Calculated results with some random noise added

| crystal | symmetry | system | functional | remark | result |
|---|---|---|---|---|---|
| 4H-SiC | - | oxygen incorporated on the carbon sublattice paired with nitrogen incorporated on the carbon sublattice | approximate HSE06 hybrid DFT | - | binding energy E_b for neutral pair from neutral constituents (energy released on pairing) 0.09 eV |
| ordered Hf0.5Zr0.5O2 | Pc | interstitial hydrogen atom paired with magnesium incorporated on the hafnium sublattice, an ordered alloy | approximate HSE06 hybrid DFT | - | binding energy E_b for Fermi level at the conduction band minimum (energy released on pairing) 0.12 eV |
| m-HfO2 | - | strontium incorporated on the hafnium sublattice paired with sulfur incorporated on the oxygen sublattice | approximate HSE06 hybrid DFT | the host may rearrange around Sr_Hf(0) | binding energy E_b for neutral pair from neutral constituents (energy released on pairing) 3.29 eV |